Surrogate-model predictions for materials that may not exist

Formula	Functional	Interfacial dipole [eV]
film of RbH (110) on MnF2 (100)	ML-r²SCAN+rVV10	-2.47
film of KF (100) on Ag2BaGeSe4 (001) (I222)	ML-r²SCAN+rVV10	-0.92
film of Mg3Nb6O11 (01-12) on trigonal GeO2 (01-11), fit 2	ML-r²SCAN+rVV10	-2.00
film of Ag2F (10-10) on PbBrF (001)	ML-r²SCAN+rVV10	0.05
Amm2 BaTiO3(010) on Pnma CaTiO3(100), fit 2	ML-r²SCAN+rVV10	-0.28
film of RbI (100) on InAs (110)	ML-r²SCAN+rVV10	-1.02
film of SrO (100) on Bi2Se3 (0001)	ML-r²SCAN+rVV10	-0.77
film of CaAgP (10-10) on GdScO3 (110)	ML-r²SCAN+rVV10	0.91
P-3m1 SrMg2Sb2(0001) on P21/c TaON(100)	ML-r²SCAN+rVV10	-1.16
film of GaAs (111)B on IrP3 (110)	ML-r²SCAN+rVV10	0.18
film of CaS (100) on GdScO3 (001)	ML-r²SCAN+rVV10	-0.42
film of SrCN2 (01-12) on YFeO3 (100)	ML-r²SCAN+rVV10	-1.23
P-1 Bi4O7(100) on Ima2 Sr2In2O5(100)	ML-r²SCAN+rVV10	-0.82
film of TeO3 (01-12) on RuAl2 (101)	ML-r²SCAN+rVV10	3.12
film of BaSnO3 (100) on CuCl (110)	ML-r²SCAN+rVV10	-0.88
film of rhombohedral Ga2O3 (01-12) on MoSe2 (0001)	ML-r²SCAN+rVV10	0.40
film of trigonal La2O3 (0001) on CdSnP2 (110)	ML-r²SCAN+rVV10	-1.34
film of FePd (001) on Cu2ZnSnS4 (100)	ML-r²SCAN+rVV10	-0.78
Fm-3m NbN(100) on R-3m BaTiF6(11-20)	ML-r²SCAN+rVV10	-1.42
film of CdBr2 (0001) [4H polytype] on BaTiSi3O9 (0001)	ML-r²SCAN+rVV10	-0.06
I-42d ZnSnAs2(110) on Fm-3m PbS(110)	ML-r²SCAN+rVV10	0.84
F-43m ZnTe(110) on I41/amd LuVO4(100)	ML-r²SCAN+rVV10	0.21
film of BaO (100) on Sc2S3-type Lu2Se3 (001), fit 2	ML-r²SCAN+rVV10	-2.78
film of ScSb (100) on trigonal GeO2 (10-10)	ML-r²SCAN+rVV10	-1.49